Compound  Symmetry  System  Functional  Remark  Result
Ibam Ba2ZnBi2(010) on Pnma MoO3(100)  -  -  ML-r²SCAN+rVV10 with HSE06 band edges  -  valence offset (film less substrate) 3.24 eV
AuSn on a SiGe(110) substrate  -  -  ML-r²SCAN with HSE06 band edges  this method failed a lab check  electron barrier 0.84 eV
amorphous Si88Mg7Ti5 oxide  -  -  ML-DFT (r2SCAN)  a learned potential made the glass  predicted gap with tail states 3.49 eV
Ag2ZnSiTeS3  Cm  (001) surface  ML-r²SCAN+rVV10  -  surface energy 0.51 J/m2
Zn3Al2GeSe8  P-4  -  ML-r²SCAN+rVV10  -  hole mass 0.87 m_e
NbNi7  P4/mmm  -  ML-DFT (r2SCAN)  -  formation energy -0.09 eV/atom
Ba$_4$Mg$_2$Ge$_3$Au$_3$Se$_9$  I4$_1$32  -  ML-r²SCAN+rVV10  -  predicted band gap 0.00 eV
copper platinum oxide (CuPt$_3$O$_4$)  Cmmm  -  ML-DFT (r2SCAN)  -  predicted band gap 0.00 eV
thallium lanthanum copper sulfide (TlLa$_2$CuS$_4$)  Pc  -  ML-DFT (r2SCAN)  without LO-TO splitting  highest zone-center phonon 303 cm-1
sodium yttrium mercury telluride (Na$_3$Y$_3$HgTe$_7$)  R3  -  ML-hybrid DFT (HSE06)  -  formation energy -1.30 eV/atom
SrCa$_2$TeO$_4$  P2$_1$  -  ML-hybrid DFT (HSE06)  -  predicted band gap 2.64 eV
intermetallic Sr$_2$Mg$_4$Ga$_{24}$Ag$_3$  I4/mmm  -  ML-DFT (r2SCAN)  -  predicted band gap 0.00 eV
β-Al0.5In0.25Ga1.25O3/β-AlIn0.5Ga0.5O3 on β-Al0.5Ga1.5O3(001)  -  -  an ML model of a dielectric-dependent hybrid + spin-orbit coupling  this method failed a lab check  electron barrier from the first layer into the second -0.09 eV
zinc arsenide (ZnAs$_2$)  Pbam  -  ML-r²SCAN, quasi-harmonic to first order  -  mean linear thermal expansion at 300 K by r2SCAN 8.0 10⁻⁶/K
lithium hafnium cobalt silicide (LiHfCoSi)  F$\bar{4}$3m  -  ML-DFT (r2SCAN)  -  electron effective mass 2.15 m_e
NiTe$_2$–single-layer WSSe (Se side down) interface  -  -  ML-r²SCAN+rVV10  -  unrelaxed work of separation 0.30 J/m²
cesium indium iodide (Cs$_3$InI$_4$)  Pmm2  -  ML-hybrid DFT (HSE06)  -  predicted band gap 2.92 eV
magnesium tin fluoride (MgSnF$_6$)  P$\bar{1}$  -  ML-DFT (r2SCAN)  -  bulk modulus 24.4 GPa
calcium lanthanum selenide (CaLa$_2$Se$_4$)  Fd$\bar{3}$m  -  ML-DFT (r2SCAN)  -  shear modulus 9.7 GPa
non-crystalline Si$_{0.5}$Ti$_{0.3}$Li$_{0.2}$O$_{1.7}$  -  -  ML-r²SCAN+rVV10  a learned potential made the glass  density 2.72 g/cm³
Y$_2$Ti$_4$NbVO$_{15}$  P2$_1$  -  ML-DFT (r2SCAN)  -  electronic permittivity 5.81
Ti in Pt at 400 K  -  -  ML-DFT (r2SCAN)  -  free energy of segregation to grain boundaries -0.02 eV
Y11Pt4V9  Fddd  -  ML-DFT (r2SCAN)  -  plasma frequency 1.32 eV
interface of SrSnO$_3$ with PbSn$_{0.5}$Ti$_{0.5}$O$_3$, coherently strained to (001)-oriented SrTiO$_3$  -  -  an ML model of a dielectric-dependent hybrid + spin-orbit coupling  this method failed a lab check  electron barrier from the first layer into the second -0.01 eV